Estimates, from a fitted model

For each compound: ML-estimated work function φ [eV]; ML-estimated coefficient of thermal conductivity [W m⁻¹ K⁻¹]; ML-estimated Debye temperature [K]; ML-estimated highest zone-centre phonon frequency [cm-1]; ML-estimated linear coefficient of thermal expansion [10⁻⁶ K⁻¹]
Rh0.9Ni0.1 is 5.07 82 440 234 9.2
nickel gadolinium boride (Ni0.44Gd0.56B6) is 4.12 30.4 820 1131 6.0
titanium silicide (TiSi5) is 4.64 33.4 650 464 9.3
monoclinic K2AuSb0.6In0.4S4 (P21/m) is 4.73 0.68 180 397 26.5
intermetallic Ca6Li23 is 2.81 62 260 316 39.5
NaSi0.81Ge0.19 is 3.28 1.27 310 468 30.4
orthorhombic F (Cmce) is 6.48 2.34 150 1147 44.5
SiWC2 is 4.63 40.7 530 855 3.5
bismuth chromium selenide (Bi0.102Cr1.938Se3) is 5.09 2.11 270 282 10.8
InAg3Bi3P6Se19 is 5.33 1.01 170 437 15.0
strontium ruthenium sulfide (Sr3RuS5) is 3.44 1.28 270 396 14.5
beryllium erbium sulfide (BeEr2S4) is 4.80 2.44 290 512 8.6
La0.88Sr0.12B6 is 2.60 77 760 1186 5.9
intermetallic ZrSn6 is 4.37 23.7 230 182 16.3
MnAsSe3 is 5.12 3.41 190 292 13.4
tantalum niobium silicide (Ta3.61Nb1.39Si3) is 4.37 20.3 420 457 7.6